Estimates, from a fitted model

For Cd3N2, the room-temperature ML-estimated C11 is 150 gigapascals.